Surrogate-model predictions

With ML-estimated r2SCAN+rVV10, we obtain for Pnma TiB(210) on P6/mmm NbB2(10-11) a work of interfacial separation of 3.79 J m-2. With ML-estimated r2SCAN+rVV10, we obtain for Ce(111) on AlF3(11−20) (rhombohedral trifluoride structure) (remark: this method failed a lab check: a work of adhesion's change between two substrates) a work of separation (WoS) of 0.93 J m-2. With ML-estimated r2SCAN+rVV10, we obtain for the LaMg2(100) [Fd-3m]/SiC(100) [F-43m] interface (remark: this method failed a lab check: work of separation) a work of interfacial separation of 4.08 J m-2. With ML-estimated r2SCAN+rVV10, we obtain for the MoO2(101) [P4_2/mnm]/SiO2(10-10) [P3_221] interface (remark: this method failed a lab check: work of separation) a work of interfacial separation of 3.86 J m-2.